The following values are all machine-learning estimates of the named functional's results, rather than calculations or measurements. Some random noise has been added.

According to surrogate r2SCAN, the segregation energy per dopant atom for an interface between YPb2 and SiGe(110) containing interstitial C (remark: an idealized interface) equals about -2.6 eV.
We consider a pair of adjacent defects in silicon comprising the O interstitial and the Cl_i defect, for which the surrogate HSE06 defect binding energy (pair and separate parts all uncharged, positive means bound) is 0.5 eV.
Surrogate HSE06 predicts the binding energy (neutral pair relative to its separate neutral parts, positive if bound) for the Sb-on-Si substitution paired with an interstitial F atom at nearest-neighbour distance in hafnon, HfSiO4 to be 5.9 eV.
Estimated defect-pair binding energy for θ-Al2O3 containing an interstitial Zn atom and the Ni-on-Al substitution as nearest neighbours (remark: all defects neutral) (surrogate HSE06): about 3.2 eV.
Within the surrogate r2SCAN approximation, the interface segregation energy (referenced to the dopant inside the semiconductor, negative if the best interface site attracts it) for interstitial S in the interfacial region of Hf3Si2 (U3Si2 type)/Si(001) (remark: an idealized interface) takes the value about -1.69 eV.
For a system consisting of Ba(110) on TaN-ended Ta2N(10-11) (ε-Fe2N structure) with 4.2e14 C atoms per square centimetre between them (remark: this method has passed no lab check, and failed one on pairs that react), the surrogate r2SCAN+rVV10 relaxed separation energy per unit area is 2.0 J/m².
Surrogate HSE06 | a pair of adjacent defects in BN (P63/mmc) comprising As on the N sublattice and one Ti atom in an interstitial position | pair binding energy (neutral charge states, negative if unbound) | 0.6 eV
According to surrogate r2SCAN, the film-substrate work of separation (including relaxation, with the impurity remaining on the surface where it is more stable) for Ca(111) on N-ended Ta2N(11-21) (ε-Fe2N structure) with F at a coverage of 1.25 ML where the two meet (remark: not checked against measurements) equals 1.61 J/m2.
Q: What is the surrogate r2SCAN+rVV10 relaxed adhesion energy (work per area to split the interface, minimized over which surface keeps the impurity) for Ni2Si(210) (Co2Si structure) covered first with Mn at an areal density of 12.1 nm^-2 and then with CuZn(110) (remark: this method has passed no lab check, and failed one on pairs that react)? A: about 3.5 J/m².
For the Sc-on-Si substitution directly beside interstitial Au in SiGe, we find the surrogate HSE06 defect-pair binding energy (all species neutral, positive for attraction) to be 2.4 eV.
With surrogate r2SCAN, the film-substrate work of separation (including relaxation, with the impurity remaining on the surface where it is more stable) for a film of Pd(111) on orthorhombic perovskite-type SrSnO3(001) with Al at 0.86 monolayer coverage at the interface (remark: not checked against measurements) is 3.3 J/m2.
With surrogate r2SCAN, the segregation energy per atom (most stable interface position minus a position inside the semiconductor) for W at an interstitial site at an interface site in the WGe2 (MoSi2 type)/Si(001) stack (remark: an idealized interface) is -2.7 eV.
At the surrogate HSE06 level, the pair binding strength (energy by which the neutral pair lies below its separate neutral constituents) for C occupying one Si site next to Ni on the Si sublattice in Si is about 0.3 eV.
